Surrogate-model predictions

Task: estimate the surrogate r2SCAN result for Cr interstitial carrying total charge +2 in InP (zinc-blende).
Answer: rate-limiting migration barrier 0.97 eV

Q: What does estimated HSE06 give for a complex of Ag substituting for Si and a Li atom at an interstitial site in 3C-SiC?
A: The binding energy for Ag_Si(-1) + Li_i(+1) → Ag_Si–Li_i(0) is 1.12 eV.

Q: What does ML-predicted HSE06 give for Sn substituting for Al next to Zn at an Al site in wurtzite AlN (remark: shallow levels aren't counted)?
A: The transition level above valence band (0/-2) is 4.97 eV.

Task: estimate the ML-HSE06 result for As on Si's site next to B on Si's site in α-quartz SiO2.
Answer: neutral complex dissociation energy 3.99 eV

Q: What does surrogate HSE06 give for the Nb-on-Ti substitution and a single Mg atom replacing Ti side by side in rutile TiO2 in P42/mnm?
A: The charge-conserving binding energy for Mg_Ti(-2) + Nb_Ti(0) → Mg_Ti–Nb_Ti(-2) is 0.05 eV.

Task: estimate the surrogate HSE06 result for Re on the B site next to a H_i interstitial in c-BN (remark: shallow levels aren't counted).
Answer: +3/+2 charge-state transition energy above the VBM 1.51 eV

Q: What does ML-predicted HSE06 give for a single Sr atom replacing La with the Sn_La substitutional defect as its nearest neighbour in hexagonal La2O3?
A: The charge-conserving binding energy for Sn_La(+1) + Sr_La(0) → Sn_La–Sr_La(+1) is 0.4 eV.

Task: estimate the surrogate HSE06 result for N occupying one O site adjacent to the Be-on-Hf substitution in HfZrO4 in Pc (an ordered alloy).
Answer: binding energy, neutral complex from neutral partners 3.28 eV

Task: estimate the surrogate HSE06 result for Ga on a lattice site complexed with a vanadium interstitial in diamond cubic Si in No. 227.
Answer: binding energy (positive if they attract) (Ga_Si(-1) + vanadium_i(+2) → Ga_Si–vanadium_i(+1)) 1.1 eV

Q: What does ML-predicted HSE06 give for Hf on Ga's site next to Mn on Ga's site in wurtzite GaN (remark: shallow levels aren't counted)?
A: The thermodynamic +1/0 level above the valence band is 1.2 eV.

Q: What does ML-predicted HSE06 give for a complex of a calcium atom occupying a hafnium site and an extra, interstitial chromium atom in monoclinic HfO2?
A: The binding energy evaluated at the host's own trapped hole's level is 0.39 eV.

Task: estimate the ML-estimated HSE06 result for the nearest-neighbour configuration of a single Be atom replacing Al and Ca at a site normally held by Al in α-Al2O3.
Answer: binding energy in the neutral charge state 1.14 eV

Task: estimate the ML-predicted HSE06 result for Na at a site normally held by Si and Si on the Hf sublattice on neighbouring sites in hafnon, HfSiO4.
Answer: stabilization energy of the pair in Na_Si(-3) + Si_Hf(0) → Na_Si–Si_Hf(-3) 1.38 eV

Task: estimate the ML-HSE06 result for Zr at a site normally held by Ga as a nearest neighbour of a single Fe interstitial in β-Ga2O3 (remark: shallow levels aren't counted).
Answer: location of ε(+3/+2) above the valence band edge 1.72 eV

Task: estimate the ML-predicted HSE06 result for an extra, interstitial Na atom beside substitutional Zr on the Cd sublattice in zinc-blende CdTe.
Answer: complex binding energy for total charge +3 -0.6 eV

Task: estimate the ML-estimated HSE06 result for P on the Ga site paired with an extra, interstitial H atom in zinc-blende GaAs.
Answer: binding energy associated with P_Ga(0) + H_i(-1) → P_Ga–H_i(-1) 0.96 eV

Q: What does ML-predicted HSE06 give for Ti on Zn's site next to interstitial Li in wurtzite ZnO?
A: The binding energy (positive if they attract) (Ti_Zn(+1) + Li_i(+1) → Ti_Zn–Li_i(+2)) is -0.56 eV.

Task: estimate the surrogate HSE06 hybrid DFT result for substitutional vanadium next to substitutional Al in cubic diamond (carbon).
Answer: binding energy of the complex (Al_{C}^{+} + vanadium_{C}^{+} -> (Al_{C}-vanadium_{C})^{2+}, positive = bound) 1.86 eV

Task: estimate the ML-estimated HSE06 result for a single K interstitial and substitutional N on the O site side by side in bixbyite Y2O3.
Answer: binding energy (positive if they attract) (between neutral defects) 3.56 eV

Q: What does ML-estimated HSE06 give for tellurium on the germanium site paired with a lithium atom at an interstitial site in germanium?
A: The binding energy (positive if they attract) (Te_Ge(+2) + Li_i(+1) + 2 e⁻ → Te_Ge–Li_i(+1)) is 0.06 eV.

Q: What does ML-estimated r2SCAN give for interstitial iodine diffusion in Si2N2O in Cmc21 (orthorhombic, charge -1)?
A: The energy barrier for diffusion (excluding formation) is 0.75 eV.

Q: What does surrogate HSE06 give for the Hf_Si-P_Si complex in β-Si3N4 (remark: shallow levels aren't counted)?
A: The thermodynamic charge transition level (-2/-3) from the valence band is 4.89 eV.

Task: estimate the ML-HSE06 result for a nearest-neighbor pair of a vacant Ge site and an O_Ge substitution in argutite (GeO2) (remark: shallow levels aren't counted).
Answer: position of the -3/-4 level above the VBM 2.84 eV

Task: estimate the ML-estimated r2SCAN result for Ta in interstitial configuration [+2] in CaF2 (fluorite-type).
Answer: migration barrier 2.16 eV

Q: What does estimated r2SCAN give for vacancy-mediated Cl diffusion in MgO in Fm-3m (rock-salt, on O's site, paired with a vacancy of O, charge +1)?
A: The migration barrier is 4.81 eV.

Q: What does ML-estimated HSE06 give for Al on interstitial sites in charge state +1 in ZnTe (zinc-blende)?
A: The migration barrier is 0.98 eV.

Task: estimate the ML-estimated r2SCAN result for Mn on interstitial sites in charge state +3 in zinc-blende GaP.
Answer: migration barrier 1.2 eV